crystal & symmetry & case & theory & remark & result \\
\hline
BaAgTeF & P4/nmm, No. 129 & - & ML-r2SCAN meta-GGA & - & ε∞ 5.7 \\
monolayer ZrNCl on Pb(100) & - & - & ML-r2SCAN+rVV10 & - & rigid work of separation 0.3 J/m^2 \\
PtC10N2H8Br2Cl2 & P-1, No. 2 & - & ML-r2SCAN+rVV10 & - & effective mass of a hole (m*h) 7 m_e \\
Cu2HgGeTe2Se2 & C2, No. 5 & - & ML-r2SCAN meta-GGA & - & estimated bandgap 0.0 eV \\
(001)-oriented BaCrCoSi2 surface & Cmmm, No. 65 & - & ML-r2SCAN meta-GGA & - & surface energy 0.8 J/m^2 \\
glassy silicon aluminum oxide (Si0.81Al0.19O1.905) & - & - & ML-r2SCAN meta-GGA & a learned potential made the glass & energy of formation (E_form) -2.9 eV per atom \\
(103)-oriented Ag2PdF5 surface & Immm, No. 71 & from the bulk band edges & ML-r2SCAN meta-GGA & - & ionisation energy 6.7 eV \\
MgO2H2(0001) with an Au(111) overlayer & - & - & ML-r2SCAN+rVV10 with HSE06 band edges & this method failed a lab check & φBn 5.3 eV \\
Si0.8B0.2O1.63N0.18/4H-SiC interface & - & - & ML-r2SCAN with hybrid band edges & a learned potential made the glass; this method failed a lab check & conduction band offset (insulator relative to the semiconductor) 3.2 eV \\
RbYHgTe3 & Cmcm, No. 63 & - & ML-r2SCAN+rVV10 & - & average electron effective mass 0.3 m_e \\
Ga2Te & Cmcm, No. 63 & neutral Ga vacancy defect, in the gallium-rich limit & ML-r2SCAN+rVV10 & - & ΔEf 0.2 eV \\
Sb3AlP4 & P-43m, No. 215 & Si substituting for Al & ML-r2SCAN with HSE06 band edges & further charges may be stable & (0/+) charge transition level above the VBM 0.6 eV \\